Machine-learning estimates, not calculations

| compound | space group | case | functional | migration barrier [eV] |
|---|---|---|---|---|
| wurtzite BeO | - | diffusion of interstitial platinum, doubly positive | ML-predicted r2SCAN | 1.4 |
| orthorhombic YF₃ | - | diffusion of interstitial bromine, singly negative | ML-HSE06 | 0.82 |
| diamond-cubic Si | - | V(Si)-mediated Cu(Si) diffusion, singly positive | estimated HSE06 | 1.14 |
| polar orthorhombic HfO₂ | - | diffusion of interstitial iron, doubly positive | ML-estimated r2SCAN | 2.66 |
| WC-type TaN | - | V(N)-mediated Mg(N) diffusion | ML-estimated r2SCAN | 4.47 |
| ZrO2 | P21/c | N migration by the interstitial mechanism, monoclinic, charge -1 | ML-predicted r2SCAN | 2.02 |
| GaP | F-43m | N migration by the vacancy mechanism, zinc-blende, on P's site, paired with a vacancy of P, charge -3 | estimated HSE06 | 2.82 |
| zinc-blende GaSb | - | diffusion of interstitial platinum, net charge 0 | ML-HSE06 | 0.54 |
| orthorhombic Si₂N₂O | - | diffusion of interstitial indium, triply positive | surrogate HSE06 | 0.99 |
| C | Fd-3m | Ti migration by the vacancy mechanism, diamond-cubic, on C's site, paired with a vacancy of C, charge +2 | ML-r2SCAN | 9.05 |
| hexagonal La₂O₃ | - | diffusion of interstitial gold, triply positive | ML-r2SCAN | 1.31 |
| CdTe | F-43m | Hf migration by the vacancy mechanism, zinc-blende, on Cd's site, paired with a vacancy of Cd, charge -1 | estimated r2SCAN | 1.38 |
| bixbyite In₂O₃ | - | V(In)-mediated K(In) diffusion, net charge -5 | ML-r2SCAN | 2.33 |
| Al2O3 | C2/m | Si migration by the interstitial mechanism, θ-phase, charge +2 | ML-predicted r2SCAN | 0.88 |
| wurtzite GaN | - | diffusion of interstitial zirconium, net charge 0 | surrogate HSE06 | 1.63 |
| SiC | F-43m | Bi migration by the vacancy mechanism, 3C, on C's site, paired with a vacancy of C, charge +1 | surrogate HSE06 | 6.56 |
| GaAs | F-43m | Fe migration by the interstitial mechanism, zinc-blende, charge +2 | ML-predicted HSE06 | 0.65 |
| Ga2O3 | C2/m | W migration by the interstitial mechanism, β-phase, charge +1 | estimated r2SCAN | 0.94 |
| zinc-blende AlAs | - | V(Al)-mediated Ga(Al) diffusion, triply negative | surrogate HSE06 | 2 |
| rock-salt MgO | - | V(O)-mediated Te(O) diffusion, net charge 0 | estimated r2SCAN | 4.76 |
| wurtzite ZnO | - | diffusion of interstitial phosphorus, singly negative | ML-predicted r2SCAN | 1.15 |
| garnet Y₃Al₅O₁₂ | - | diffusion of interstitial iron, doubly positive | estimated HSE06 | 0.8 |
| rutile SnO₂ | - | diffusion of interstitial potassium, singly positive | ML-r2SCAN | 0.42 |
| bixbyite Sc₂O₃ | - | diffusion of interstitial beryllium, doubly positive | ML-predicted r2SCAN | 1.87 |